Machine-learning estimates, not calculations

Within ML-predicted r2SCAN+rVV10, a film of ScGe(001) on GaF3(01-12) (remark: this method failed a lab check: work of separation) is found to have a work per unit area to separate the interface into two free surfaces of 1.55 J/m².
a film of BaMoO3(111) on InVO4(010) was studied in ML-predicted r2SCAN+rVV10 (remark: this method failed a lab check: work of separation), where its work per unit area to separate the interface into two free surfaces equals 2.53 J/m².
Within ML-predicted r2SCAN+rVV10, a film of Sn(101) on TaB(001) is found to have a work per unit area to separate the interface into two free surfaces of 2.73 J/m².
Within ML-predicted r2SCAN+rVV10, a film of PtCoO2(0001) on Ba3Nb2O8(0001) (remark: this method failed a lab check: work of separation) is found to have a work per unit area to separate the interface into two free surfaces of 0.85 J/m².
a film of Li(100) on Nd2O3(01-11) was studied in ML-predicted r2SCAN+rVV10 (remark: this method failed a lab check: work of separation), where its work per unit area to separate the interface into two free surfaces equals 1.09 J/m².
Within ML-predicted r2SCAN+rVV10, a film of AgI(110) on Sr2B2O5(001) is found to have a work per unit area to separate the interface into two free surfaces of 0.27 J/m².
Within ML-predicted r2SCAN+rVV10, P6/mmm LaGa2(0001) on P63/mmc AlTi4N3(0001) is found to have a work per unit area to separate the interface into two free surfaces of 3.57 J/m².
a film of BaS3(001) on Y2Ge2O7(001) was studied in ML-predicted r2SCAN+rVV10, where its work per unit area to separate the interface into two free surfaces equals 0.71 J/m².